Machine-learning estimates for possibly hypothetical materials (not calculations):

At the ML-r²SCAN level, LuOsSi2 (Pnma) shows a Debye temperature of 376 K.
At the ML-r²SCAN level, CuSn4 (P4/mmm, no. 123) shows a colour CIELAB (L*) of 93.1.
According to ML-r²SCAN, Fe3Al2HfO2 (Cmmm) has a magnetisation of 0.013 T.
According to ML-r2SCAN+rVV10, Sr2AuTe2 (C2/m, no. 12) has a volume of 33.3 Å³/atom.
According to ML-r2SCAN+rVV10 with HSE06 band edges, a tin-on-arsenic substitution in Sr3As4 (Fdd2, no. 43) (under the most favorable growth conditions for the defect) (remark: further charges may be stable) has a formation energy with Fermi level at valence band top (charge +2) of 1.37 eV.
According to ML-r2SCAN and HSE06, Sr3AlZrTaO9 (P3m1, no. 156) has a highest polar longitudinal frequency of 851 cm-1.
According to ML-HSE06, Tl2Au2As2Se6 (P-1, no. 2) has a predicted least direct gap with spin-orbit coupling of 1.61 eV.
At the ML-r²SCAN level, Ti3B4N (R-3m, no. 166) shows a zero point energy of 95 meV/atom.
At the ML-r2SCAN+U level, SrFeGaO4 (Imma, no. 74) (T/K = 300) shows a lattice thermal conductivity of 4.7 W/(m K).
According to ML-r2SCAN shifted to the HSE06 gap, Sr2GdTaO6 (P2_12_12_1, no. 19) has a direct absorption at 589 nm of 0.0 per μm.
According to ML-r²SCAN, Rb5OsO6 (C2/m, no. 12) has a magnetisation of 0.049 T.
According to ML-r²SCAN, Sc2Ag3In3 (Pmmm, no. 47) has an interband ε2 (5 eV) of 7.78.